Q: What does ML-DFT (r2SCAN) give for Cs2Al23Ga18Si2As31 (P1)?
A: The formation energy per atom is -0.43 eV atom⁻¹.

Q: What does an ML model of the study of adsorption in HSE06 (starting from r2SCAN's structures) give for the (100) PrPd2In surface (Fm-3m)?
A: The E_ads(H) from HSE06 is -0.38 eV.

Q: What does ML-DFT (r2SCAN) give for Zr0.75Ti0.25O0.8N0.8 glass (remark: a learned potential made the glass)?
A: The static dielectric constant is 31.1.

Q: What does ML-r2SCAN+rVV10 give for Rb3Np2PuTe6 (C2/m)?
A: The me* is 11.2 m_0.

Q: What does ML-DFT (r2SCAN) give for the (001) Ba3Pb5Pt4O16 surface (P2)?
A: The valence band maximum below the vacuum level is 3.57 eV.

Q: What does ML-r2SCAN+rVV10 give for Cs2SnSeS2 (C2/m)?
A: The effective hole mass is 2.44 m_0.

Q: What does ML-r2SCAN+rVV10 with HSE06 band edges give for P-4m2 AlGaAs2 (001) [zincblende (100)] on top of Pnma GdAlO3 (110) (remark: 4f levels left out)?
A: The band offset VBM(AlGaAs2) − VBM(GdAlO3) is 3.60 eV.

Q: What does ML-DFT (r2SCAN) give for the (001) TiCo surface (Cmme)?
A: The workfunction is 4.23 eV.

Q: What does ML-DFT (r2SCAN) give for the a-Al2O3/AuY interface, with 7 interfacial O atoms per nm² (remark: a learned potential made the glass; this method failed a lab check)?
A: The eWF is 3.86 eV.

Task: estimate the ML-r2SCAN+rVV10 with HSE06 band edges result for P63/mmc Hf(0001) on Pnma SrY2O4(001) (remark: this method failed a lab check).
Answer: n-type Schottky barrier height 0.83 eV

Task: estimate the ML-DFT (r2SCAN) result for Sb7SnO (I-4m2).
Answer: shear elastic modulus 14.6 GPa

Q: What does ML-r2SCAN+rVV10 give for C14H12N2O4 (P-1)?
A: The formation energy per atom is -0.24 eV atom⁻¹.

Task: estimate the ML model of a dielectric-dependent hybrid + spin-orbit coupling result for β-In0.25Ga1.75O3/β-Al1.25Ga0.75O3 on β-Al1.25Ga0.75O3(010) (remark: this method failed a lab check).
Answer: band offset CBM(β-Al1.25Ga0.75O3) − CBM(β-In0.25Ga1.75O3) 1.71 eV

Task: estimate the ML-r2SCAN+rVV10 result for Pd5MgAl2 (Pbam).
Answer: shear elastic modulus 67 GPa

Task: estimate the ML-DFT (r2SCAN) result for the (001) Ti4C3Mo2 surface (P-1).
Answer: workfunction 3.79 eV

Task: estimate the ML-r2SCAN+rVV10 result for the (111) MoAs2O6 surface (Aea2).
Answer: valence band maximum below the vacuum level 7.02 eV